Estimated by a model fitted to DFT

According to ML-estimated HSE06, a complex of Ga replacing a Ca atom and P at a Ca site in α-CaF2 has a binding energy associated with Ga_Ca(-1) + P_Ca(-1) → Ga_Ca–P_Ca(-2) of 1.73 eV.

At the surrogate HSE06 level, the Sr_Hf-Ti_Zr complex in Hf0.5Zr0.5O2 in hafnia's polar orthorhombic form, with Hf and Zr in alternate (001) planes shows a binding energy (Fermi level at mid-gap) of 0.32 eV.

At the estimated HSE06 level, an As_O substitution next to interstitial K in InGaZnO4 (P2/m) (an ordered alloy) shows a binding energy of the 0 complex of 0.64 eV.

At the ML-predicted HSE06 level, an interstitial Cr atom directly beside C occupying one La site in hexagonal La2O3 (P-3m1) shows a fixed-charge binding energy (q = -4) of 2.6 eV.